Machine-learning estimates for real and hypothetical materials (not first-principles results)

Calculations on La5Mn4Co2B2N10O [I4/mmm] with ML-DFT-r2SCAN (remark: probably metallic, and in good metals electrons carry most of the heat) yield a minimum lattice thermal conductivity κ_min of 1.34 W/(m·K). With ML-DFT-r2SCAN, we obtain for MnCo3Al2 [Cmmm] (remark: probably metallic, and in good metals electrons carry most of the heat) a minimum lattice thermal conductivity κ_min of 1.67 W/(m·K). Calculations on As1 O12 Ru1 Ta3 [P2_13] with ML-DFT-r2SCAN yield a minimum lattice thermal conductivity κ_min of 1.07 W/(m·K). With ML-DFT-r2SCAN, we obtain for Mo15 S19 [P4/nmm] (remark: probably metallic, and in good metals electrons carry most of the heat) a minimum lattice thermal conductivity κ_min of 0.613 W/(m·K). Calculations on Al3 Ca3 Ni1 Si2 [P-62m] with ML-DFT-r2SCAN (remark: probably metallic, and in good metals electrons carry most of the heat) yield a minimum lattice thermal conductivity κ_min of 1.19 W/(m·K). With ML-DFT-r2SCAN, we obtain for Cs2YbF5 [C2/m] a minimum lattice thermal conductivity κ_min of 0.519 W/(m·K). Calculations on In1 Mg1 Zr4 [Cmmm] with ML-DFT-r2SCAN (remark: probably metallic, and in good metals electrons carry most of the heat) yield a minimum lattice thermal conductivity κ_min of 0.618 W/(m·K). With ML-DFT-r2SCAN, we obtain for Ge8 Sb3 Sn3 Th4 [P-62m] (remark: probably metallic, and in good metals electrons carry most of the heat) a minimum lattice thermal conductivity κ_min of 0.555 W/(m·K).